# ML estimates for known or invented materials (not simulated directly)

We ran ML-r2SCAN+U on Sr6Mn5O15 in #155 and found that its electron density of states mass is 8 m_e.
We ran ML-r2SCAN on LiSr2(CO2)I3 in #155 and found that its electron density of states mass is 3 m_e.
When K2Li3Ce2Tl3S8 in #15 is calculated with ML-r2SCAN, the electron density of states mass is 24 m_e.
We ran ML-r2SCAN+U on Na2NiSi4O10 in #2 and found that its electron density of states mass is 5 m_e.
When B2Al3Si3O13 in #11 is calculated with ML-r2SCAN, the electron density of states mass is 4 m_e.
We ran ML-r2SCAN+rVV10 on TlLaGeCl6 in #149 and found that its electron density of states mass is 24 m_e.
When Ba6SnNb4O18 in #166 is calculated with ML-r2SCAN+rVV10, the electron density of states mass is 5 m_e.
We ran ML-r2SCAN+rVV10 on LiTl6Se2S3 in #2 and found that its electron density of states mass is 0.7 m_e.
When Ba2LaRuO5 in #14 is calculated with ML-r2SCAN+U, the electron density of states mass is 7 m_e.
When SrNi4O8 in R-3m is calculated with ML-r2SCAN+U, the electron density of states mass is 5 m_e.
We ran ML-r2SCAN+U on NiIn(LaF4)2 in #164 and found that its electron density of states mass is 11 m_e.
We ran ML-r2SCAN on CsSrScF6 in P-31c and found that its electron density of states mass is 1.0 m_e.
We ran ML-r2SCAN+rVV10 on RbKCaF4 in #107 and found that its electron density of states mass is 0.6 m_e.
When K3Na2LiU2Se8 in I4mm is calculated with ML-r2SCAN+rVV10, the electron density of states mass is 11 m_e.
When Cr5ZrO8 in #5 is calculated with ML-r2SCAN+U, the electron density of states mass is 4 m_e.
We ran ML-r2SCAN+rVV10 on Ga2Sb2C4N2H16Se7 in #15 and found that its electron density of states mass is 3 m_e.
When RbTl2HgCl5 in #71 is calculated with ML-r2SCAN+rVV10, the electron density of states mass is 1.3 m_e.
We ran ML-r2SCAN+rVV10 on C14H12La2O4 in P21/c and found that its electron density of states mass is 6 m_e.
When LiTlCuInS4 in #82 is calculated with ML-r2SCAN+rVV10, the electron density of states mass is 0.15 m_e.
When Sb9As9S26O13 in #139 is calculated with ML-r2SCAN, the electron density of states mass is 1.9 m_e.
We ran ML-r2SCAN on LiAl(SeO4)2 in #12 and found that its electron density of states mass is 0.6 m_e.
When KNaTiO3 in #63 is calculated with ML-r2SCAN, the electron density of states mass is 4 m_e.
When Ag2CdSBr2 in #160 is calculated with ML-r2SCAN+rVV10, the electron density of states mass is 0.21 m_e.
When Pb2(SbF6)(FrF2)F2 in #2 is calculated with ML-r2SCAN+rVV10, the electron density of states mass is 1.8 m_e.